Surrogate-model predictions

Within ML-r2SCAN+rVV10, a film of tetragonal Pt2Si(101) on orthorhombic W2C(010) is found to have a separation work of 3.83 J/m^2.
Within ML-r2SCAN+rVV10, a film of orthorhombic PdSi(111) on trigonal Pr2O3(0001) (remark: this method failed a lab check: work of separation) is found to have a separation work of 1.37 J/m^2.
Within ML-r2SCAN+rVV10, a film of monoclinic MoTe2(001) on tetragonal Ti5Te4(100) is found to have a separation work of 0.21 J/m^2.
a film of tetragonal Pd4S(100) on tetragonal NbIr(101) was studied in ML-r2SCAN+rVV10, where its separation work equals 4.34 J/m^2.
CoAl(110)/tetragonal zirconia-structured ZrO2(101) was studied in ML-r2SCAN+rVV10 (remark: this method failed a lab check: a work of adhesion's change between two substrates), where its ideal work of separation (W_sep) equals 1.3 J/m^2.
a film of tetragonal SnO2(100) on monoclinic HfSe3(001) was studied in ML-r2SCAN+rVV10, where its separation work equals 0.28 J/m^2.
P63/mmc Sr(10-10) on Im-3m Cr(110) was studied in ML-r2SCAN+rVV10, where its separation work equals 1.91 J/m^2.
Within ML-r2SCAN+rVV10, a film of tetragonal IrO2(101) on cubic RuAl(110) is found to have a separation work of 3.54 J/m^2.
Within ML-r2SCAN+rVV10, a film of rhombohedral Ti5Al2C3(0001) on rhombohedral CuRhO2(11-20) (remark: this method failed a lab check: work of separation) is found to have a separation work of 5.02 J/m^2.
Within ML-r2SCAN+rVV10, P63/mmc Os(10-10) on P-421c Pd4Se(001) is found to have a separation work of 4.34 J/m^2.
Within ML-r2SCAN+rVV10, a film of orthorhombic LiC(011) on cubic ZnAl2S4(100) is found to have a separation work of 0.42 J/m^2.
Within ML-r2SCAN+rVV10, RuAl(110)/BaWO4(101) (remark: this method failed a lab check: a work of adhesion's change between two substrates) is found to have an ideal work of separation (W_sep) of 0.54 J/m^2.
Within ML-r2SCAN+rVV10, Pnma Ni2Si(100) on Fm-3m Na2O(111) (remark: this method failed a lab check: work of separation) is found to have a separation work of 1.7 J/m^2.
Within ML-r2SCAN+rVV10, a film of tetragonal Ta2Ni(101) on tetragonal TiGa3(101) is found to have a separation work of 4.37 J/m^2.
Within ML-r2SCAN+rVV10, Re(0001)/SrVO3(110) (remark: this method has passed no lab check, and failed one on pairs that react) is found to have an ideal work of separation (W_sep) of 1.63 J/m^2.
Within ML-r2SCAN+rVV10, a film of rhombohedral PdCoO2(0001) on orthorhombic PdGe(011) is found to have a separation work of 3.7 J/m^2.
Within ML-r2SCAN+rVV10, P-6m2 NbN(10-10) on Pna21 BiInO3(100) (remark: this method failed a lab check: work of separation) is found to have a separation work of 1.28 J/m^2.
Within ML-r2SCAN+rVV10, P63/mcm Zr5Si3(0001) on I4/mmm Pt2Si(101) is found to have a separation work of 3.51 J/m^2.
Within ML-r2SCAN+rVV10, a film of orthorhombic MoP2(111) on tetragonal MnPd(110) is found to have a separation work of 2.7 J/m^2.
Within ML-r2SCAN+rVV10, a film of tetragonal Hf2Ge(101) on hexagonal La(0001) is found to have a separation work of 2.51 J/m^2.
a film of hexagonal Pm(0001) on hexagonal Ta2AlC(0001) was studied in ML-r2SCAN+rVV10, where its separation work equals 3.42 J/m^2.
a film of cubic Nb3Ge(110) on orthorhombic CaNb2O6(010) was studied in ML-r2SCAN+rVV10 (remark: this method failed a lab check: work of separation), where its separation work equals 1.93 J/m^2.
a film of tetragonal Ba2SnO4(001) on cubic PbS(110) was studied in ML-r2SCAN+rVV10, where its separation work equals 0.54 J/m^2.
Fm-3m Al(110) on Fm-3m Na2Se(111) was studied in ML-r2SCAN+rVV10 (remark: this method failed a lab check: work of separation), where its separation work equals 0.43 J/m^2.
Within ML-r2SCAN+rVV10, Pm-3m ZrRu(110) on Fm-3m Rb2O(111) (remark: this method failed a lab check: work of separation) is found to have a separation work of 0.52 J/m^2.
Within ML-r2SCAN+rVV10, a film of cubic Cu(100) on cubic ScB12(110) is found to have a separation work of 3.74 J/m^2.
Ir(001)/baddeleyite-structured HfO2(001) was studied in ML-r2SCAN+rVV10 (remark: this method failed a lab check: a work of adhesion's change between two substrates), where its ideal work of separation (W_sep) equals 1.82 J/m^2.
Within ML-r2SCAN+rVV10, Zr(0001)/CaCO3(10−14) (remark: this method failed a lab check: a work of adhesion's change between two substrates) is found to have an ideal work of separation (W_sep) of 1.1 J/m^2.
a film of tetragonal CsAgO(100) on tetragonal YVO4(110) was studied in ML-r2SCAN+rVV10, where its separation work equals 0.66 J/m^2.
a film of cubic LiZn(111) on orthorhombic Ni2Ge(101) was studied in ML-r2SCAN+rVV10, where its separation work equals 2.01 J/m^2.
Within ML-r2SCAN+rVV10, a film of cubic C(100) on tetragonal Cu2HgSiTe4(110) is found to have a separation work of 1.58 J/m^2.
a film of cubic Rh2P(100) on cubic KMgH3(100) was studied in ML-r2SCAN+rVV10 (remark: this method failed a lab check: work of separation), where its separation work equals 1.13 J/m^2.